Estimated by a model fitted to DFT

When Cl on C's site next to N on C's site in 4H-SiC (space group P63mc) is calculated with estimated HSE, the E<sub>bind</sub> (Cl<sub>C</sub><sup>-1</sup> + N<sub>C</sub><sup>+1</sup> + e⁻ → (Cl<sub>C</sub>–N<sub>C</sub>)<sup>-1</sup>, energy cost of separating the pair) is 0.82 eV.
When the Zn–vacancy complex (Zn<sub>La</sub>–Vac<sub>O</sub>) in rhombohedral LAO (space group #167) is calculated with surrogate HSE, the E<sub>bind</sub> (Zn<sub>La</sub><sup>0</sup> + Vac<sub>O</sub><sup>+2</sup> → (Zn<sub>La</sub>–Vac<sub>O</sub>)<sup>+2</sup>, energy cost of separating the pair) is 0.73 eV.
We ran ML-predicted HSE on the Sc–N complex (Sc<sub>Hf</sub>–N<sub>i</sub>) in monoclinic hafnia (space group #14) and found that its E<sub>bind</sub> (Sc<sub>Hf</sub><sup>-1</sup> + N<sub>i</sub><sup>+3</sup> → (Sc<sub>Hf</sub>–N<sub>i</sub>)<sup>+2</sup>, energy cost of separating the pair) is 1.4 eV.
When Zr migration by the interstitial mechanism in AlAs (space group F-43m) (zinc-blende, charge +1) is calculated with ML-predicted r²SCAN, the migration barrier is 2.17 eV.